Task: estimate the ML-r2SCAN+rVV10 result for the HgSe2 (110) surface (space group Pa-3).
Answer: surface energy 0.36 J/m2

Task: estimate the ML-r2SCAN+rVV10 result for Ca2PbF6 (space group P-3m1).
Answer: predicted band gap 5.28 eV